Output of a DFT surrogate for real and hypothetical materials (not simulated directly):

Compound, Method, Energy per unit interface area [J/m2]
ErSi/ZnO(000-1) contact, ML-r²SCAN, -5.0
ScRe2/4H-SiC(000-1) contact, ML-r²SCAN, 1.0
ZrNi3/Ge(110) contact, ML-r²SCAN, 0.6
YNi3 on SiGe(110), ML-r²SCAN, -0.4
ScP/BP(110) contact, ML-r²SCAN, 1.9
Bi on ZnSe(110), ML-r²SCAN, 0.6
Zr2Pd/BAs(001) contact, ML-r²SCAN, 0.0
HfGe/GaN(0001) contact, ML-r²SCAN, 0.4
TaB/In2AsP(110) contact, ML-r²SCAN, 1.8
Pd3B/InAlAs2(110) contact, ML-r²SCAN, 0.3
Yb3Si5 on c-BN(110), ML-r²SCAN, 3.4
ReB2 on InAs(001), ML-r²SCAN, 2.6
PtSi/CdS(000-1) contact, ML-r²SCAN, 0.9
ZrVSi/BP(110) contact, ML-r²SCAN, 1.0
LaIr2/GaP(001) contact, ML-r²SCAN, 0.1
"Sc5Pb3/Si(001) contact, with interfacial Ge", ML-r²SCAN, 0.1